Learned estimates of DFT results (not calculations):

ML-HSE06 on a learned potential's paths run on KBaCuSnSe4 (I222), Sn migration by the vacancy mechanism, charge: 2, path: the easiest finished: migration barrier = 1.1 eV
ML-r²SCAN on a learned potential's paths run on orthorhombic (NH4)2CO3·H2O (Pnma, orthorhombic), nitrogen vacancy (V_{N}) diffusion, ion charge: 3, path: the easiest finished: migration barrier = 1.2 eV
ML-r²SCAN on a learned potential's paths run on Pt2InAs (P-6m2), As migration by the interstitial mechanism, path: the easiest finished: migration barrier = 0.6 eV
ML-r²SCAN on a learned potential's paths run on Ba(O2)Cl (P-4m2), O migration by the interstitial mechanism, charge: -2, path: the easiest finished: migration barrier = 0.7 eV
ML-r²SCAN on a learned potential's paths run on tetragonal BaCa3Si4O12 (I4mm, tetragonal), oxygen vacancy (V_{O}) diffusion, ion charge: -2, path: the easiest finished: migration barrier = 0.7 eV
ML-r²SCAN+rVV10 on a learned potential's paths run on MgCd7Te8 (F-43m), Mg migration by the interstitial mechanism, charge: 2, path: the easiest finished: migration barrier = 0.7 eV
ML-r²SCAN on a learned potential's paths run on tetragonal SrPt3Ge (P4/nmm, tetragonal), germanium vacancy (V_{Ge}) diffusion, path: the easiest finished: migration barrier = 2.2 eV
ML-r²SCAN on a learned potential's paths run on triclinic MnPd4Au7 (P-1, triclinic), Au_{i} diffusion, path: the easiest finished: migration barrier = 0.3 eV
ML-r²SCAN on a learned potential's paths run on orthorhombic CaEr2O4 (Pnma, orthorhombic), oxygen vacancy (V_{O}) diffusion, ion charge: -2, path: the easiest finished: migration barrier = 0.5 eV
ML-r²SCAN on a learned potential's paths run on Sc12C5S (C2/m), S migration by the interstitial mechanism, path: the easiest finished: migration barrier = 1.9 eV
ML-r²SCAN on a learned potential's paths run on rhombohedral Tl2Si2O5 (R32, rhombohedral), oxygen vacancy (V_{O}) diffusion, ion charge: -2, path: the easiest finished: migration barrier = 0.6 eV
ML-HSE06 on a learned potential's paths run on tetragonal InScSb2 (P-4m2, tetragonal), Sc_{i} diffusion, ion charge: 3, path: the easiest finished: migration barrier = 0.9 eV
ML-HSE06 on a learned potential's paths run on lithiowodginite (LiTa3O8), Li_{i} diffusion, ion charge: 1, path: the easiest finished: migration barrier = 0.6 eV
ML-HSE06 on a learned potential's paths run on rhombohedral NaAg3Sc4S8 (R-3m, rhombohedral), scandium vacancy (V_{Sc}) diffusion, ion charge: 2, path: the easiest finished: migration barrier = 1.2 eV
ML-HSE06 on a learned potential's paths run on Cs2LiGaBi2 (Ibam), Bi migration by the vacancy mechanism, charge: -3, path: the easiest finished: migration barrier = 1.0 eV
ML-r²SCAN on a learned potential's paths run on tetragonal MnAs2O4 (P4_2/mbc, tetragonal), manganese vacancy (V_{Mn}) diffusion, ion charge: 2, path: the easiest finished: migration barrier = 1.0 eV
ML-HSE06 on a learned potential's paths run on rhombohedral Li4Ta3AsO12 (R3, rhombohedral), lithium vacancy (V_{Li}) diffusion, ion charge: 1, path: the easiest finished: migration barrier = 1.3 eV
ML-r²SCAN+rVV10 on a learned potential's paths run on tetragonal ordered In0.5Al0.5Sb (P-4m2, tetragonal), Al_{i} diffusion, ion charge: 3, path: the easiest finished: migration barrier = 0.8 eV
ML-r²SCAN on a learned potential's paths run on monoclinic Ca2YMg7AuO11 (P2_1, monoclinic), Mg_{i} diffusion, ion charge: 2, path: the easiest finished: migration barrier = 0.9 eV
ML-r²SCAN on a learned potential's paths run on tetragonal Y2NiGa10 (I4/mmm, tetragonal), gallium vacancy (V_{Ga}) diffusion, path: the easiest finished: migration barrier = 0.3 eV
ML-HSE06 on a learned potential's paths run on wurtzite-stannite Cu2ZnSnS4, copper vacancy (V_{Cu}) diffusion, ion charge: 1, path: the easiest finished: migration barrier = 1.0 eV
ML-r²SCAN on a learned potential's paths run on Lu6Ge4O17 (P2/c), Lu migration by the vacancy mechanism, charge: 3, path: the easiest finished: migration barrier = 1.8 eV
ML-r²SCAN on a learned potential's paths run on In2WN4 (P21), N migration by the vacancy mechanism, charge: -3, path: the easiest finished: migration barrier = 1.4 eV
ML-HSE06 on a learned potential's paths run on Ga3VO6 (C2/c), O migration by the vacancy mechanism, charge: -2, path: the easiest finished: migration barrier = 0.9 eV